# Output of a DFT surrogate for real and hypothetical materials (not calculations)

At the ML-r2SCAN level, ZnPt₂Ni₉ [P4/mmm] shows a B of 212 GPa.
At the ML-r2SCAN level, Na7LiY3Al3Ga2Ru [P-62m] shows a B of 32 GPa.
According to ML-r2SCAN, Sr2Pd7Al12 [P-6] has a B of 106 GPa.
At the ML-r2SCAN level, Be3CdHg2S6 [P3m1] shows a B of 74 GPa.
At the ML-r2SCAN level, TiMn4Ru [P1] shows a B of 101 GPa.
According to ML-r2SCAN, Li2Co [P-3m1] has a B of 32 GPa.
At the ML-r2SCAN level, AgNiTi₄S₄ [P4mm] shows a B of 107 GPa.
At the ML-r2SCAN+rVV10 level, SnTi₄S₈ [R3̄m] shows a B of 39 GPa.
According to ML-r2SCAN+rVV10, CdSc2Te2S2 [C2] has a B of 51 GPa.
At the ML-r2SCAN level, Ba6RuSb2 [P-62m] shows a B of 26 GPa.
At the ML-r2SCAN level, Ir₆ScP₄ [P6̄m2] shows a B of 250 GPa.
According to ML-r2SCAN+rVV10, CaSe₂ [P2₁/m] has a B of 44 GPa.
According to ML-r2SCAN, NbTiLaO₆ [P3̄1c] has a B of 140 GPa.
At the ML-r2SCAN level, Sr₄MgN₅ [I4/m] shows a B of 68 GPa.
At the ML-r2SCAN level, EuZr7Co2Sn2Ir4 [Imm2] shows a B of 139 GPa.
According to ML-r2SCAN, Sr6AlSn6Ge4Rh [P-62m] has a B of 49 GPa.
At the ML-r2SCAN level, CoLa₂Si₂ [C2/m] shows a B of 65 GPa.
According to ML-r2SCAN, Nb₆Hg₄O₁₉ [I23] has a B of 110 GPa.
At the ML-r2SCAN+rVV10 level, AgC2N2H4S [P-1] shows a B of 18 GPa.
According to ML-r2SCAN, Ni₁₂Li₂P₇ [P6̄] has a B of 173 GPa.
According to ML-r2SCAN, Ni₁₁Al₃₃Zr₉Hf₁₂ [P1̄] has a B of 133 GPa.
According to ML-r2SCAN, Al₂MnHf₃ [P3̄m1] has a B of 128 GPa.
According to ML-r2SCAN+rVV10, Re₂O₁₃S₂ [Pba2] has a B of 23 GPa.
At the ML-r2SCAN level, RuMn₃Hf₂ [R3̄m] shows a B of 126 GPa.